# A fitted model's guesses for materials that may not exist (not simulated directly)

[ML-DFT-r2SCAN] Fe6GeSi (space group P4/mmm), Fe and Si on each other's sites, charge: 0: energy cost of swapping two nearby atoms = 0.2 eV
[ML-DFT-r2SCAN] Au₃Ir₄Zr₄Mg₇ (space group Fm-3m, no. 225): electrical resistivity at 300 K = 60 μΩ·cm
[ML-r²SCAN+rVV10] ZrNCl monolayer supported on In(001): ideal work of separation (unrelaxed) = 0.3 J/m^2
[ML-r²SCAN+rVV10] NbS₂IBr (space group P-1, no. 2), (40-1) facet: IP = 5.7 eV
[ML-r²SCAN+rVV10] bilayer AgBiP2S6 (remark: this method failed a lab check): separation work = 0.27 J/m^2
[ML-r²SCAN+rVV10] V₂MnNa₂Se₆ (space group C2/m, no. 12): bulk modulus = 44 GPa
[an ML model of a dielectric-dependent hybrid + spin-orbit coupling] β-Al₀.₇₅In₀.₅Ga₀.₇₅O₃/β-In₂O₃ heterostructure, coherently strained to (−201)-oriented β-Al₁.₅In₀.₅O₃ (remark: this method failed a lab check): conduction band offset ΔEc (positive if lower in β-Al₀.₇₅In₀.₅Ga₀.₇₅O₃) = -1.1 eV
[ML-DFT-r2SCAN] amorphous Si₃₂.₃Sc₅.₃O₄₂.₅N₂₀ (remark: a learned potential made the glass): formation energy = -2.3 eV per atom
[ML-DFT-r2SCAN] amorphous Hf₂₁Si₁₁.₅Y₇.₁O₃₀.₂N₃₀.₂ (remark: a learned potential made the glass): DC dielectric constant = 18
[ML-DFT-HSE06] Rb17BaMg9OF35 (space group I4mm): predicted band gap Eg = 4.7 eV
[ML-HSE06 + spin-orbit coupling] Zn₀.₅₆₂₅Mg₀.₄₃₇₅S₀.₅Se₀.₅/ZnS₀.₆₂₅Se₀.₂₅Te₀.₁₂₅ heterostructure, coherently strained to (110)-oriented Si₀.₈₇₅Ge₀.₁₂₅ (remark: this method failed a lab check): conduction band offset ΔEc (positive if lower in Zn₀.₅₆₂₅Mg₀.₄₃₇₅S₀.₅Se₀.₅) = -0.2 eV
[ML-r²SCAN+U] SrZnCoAs₂O₈ (space group P-1, no. 2): enthalpy of formation = -1.9 eV per atom
[an ML model of a dielectric-dependent hybrid + spin-orbit coupling] Y₀.₅Bi₀.₅Al₀.₂₅In₀.₇₅O₃/BaGe₀.₅Sn₀.₅O₃ heterostructure, coherently strained to (001)-oriented KTaO₃ (remark: this method failed a lab check): valence band offset ΔEv (positive if lower in BaSn₀.₅Ge₀.₅O₃) = 1.1 eV
[ML-r²SCAN+rVV10] C₁₅H₁₀AlClO₃ (space group P-1, no. 2): valence-band hole effective mass = 9 m0
[ML-DFT-r2SCAN] AuRuAl₂ (space group Fm-3m, no. 225), (331) facet: E_vac − EF = 4.7 eV
[ML-r²SCAN+rVV10 with HSE06 band edges] monolayer PtS2 on TaSe2 (remark: this method failed a lab check): electron barrier height = 1.3 eV
[ML-DFT-r2SCAN] Ti₆Y₄La₂O₂₁ (space group Fd-3m, no. 227): enthalpy of formation = -3.7 eV per atom
[ML-r²SCAN+rVV10] amorphous S-Se-Si-Sb (32 at.% Se, 21 at.% Si and 8 at.% Sb, balance S) (remark: a learned potential made the glass): formation energy = -0.4 eV per atom
[ML-DFT-r2SCAN] amorphous Mg42As41Ta17 oxynitride with 23% N (remark: a learned potential made the glass): formation energy = -2.1 eV per atom
[ML-HSE06 + spin-orbit coupling] Hg0.3125Mg0.6875S/Al0.8125Ga0.1875As on InP(001) (remark: this method failed a lab check): valence band offset ΔEv (positive if lower in Al₀.₈₁₂₅Ga₀.₁₈₇₅As) = -1.3 eV
[ML-DFT-r2SCAN] BiSn₂LaO₇ (space group Fd-3m, no. 227), temperature: 300: κL (avg., isotopically pure, 300 K, r2SCAN-BTE) = 2.7 W m⁻¹ K⁻¹
[ML-r²SCAN+U] AgCaMg₄In₄Si₅O₂₄As (space group I-4c2, no. 120), neutral oxygen monovacancy (VO), O-rich conditions: E_f = 2.6 eV
[ML-DFT-r2SCAN] kesterite-type ZnAg₂GeSe₄, 300 K: κ_lat without phonon-isotope scattering = 0.5 W m⁻¹ K⁻¹
[ML-DFT-r2SCAN] PtFeAl₂Be₄Sc₄ (space group P4mm, no. 99): enthalpy of formation = -0.4 eV per atom
[ML-DFT-r2SCAN] Co₅Mn₂₄ (space group I-43m, no. 217): enthalpy of formation = 0.1 eV per atom
[ML-DFT-r2SCAN] Ag₃Cd in contact with HfO₂, with 4.5 O/nm² at the interface (remark: a learned potential made the glass): work of separation W_sep without relaxation = 3.1 J/m^2
[ML-r²SCAN+rVV10 with HSE06 band edges] Os(0001) on a NaCl(110) (rock salt type) substrate: electron barrier height = 2.8 eV
[ML-r²SCAN+rVV10] Al₂Sn₂S₆ (space group R-3, no. 148) (remark: without LO-TO splitting): highest phonon wavenumber at q = 0 (without LO–TO splitting) = 386 1/cm
[an ML model of a dielectric-dependent hybrid + spin-orbit coupling] Y0.5Bi0.5ScO3/AgTaO3 on SrHfO3(001) (remark: this method failed a lab check): conduction band offset ΔEc (positive if lower in Y₀.₅Bi₀.₅ScO₃) = -1.0 eV
[ML-DFT-r2SCAN] Zr-W-Al glass (45 at.% W and 9 at.% Al, balance Zr) (remark: a learned potential made the glass): formation energy = 0.2 eV per atom
[ML-DFT-r2SCAN] fluorine in copper at 600 K: grain boundary segregation free energy = -0.9 eV
[ML-RPBE] Ti₈Si₅Ir₃Se₈ (space group P1, no. 1), (11-1) facet: E_ads(O) from RPBE = -1.2 eV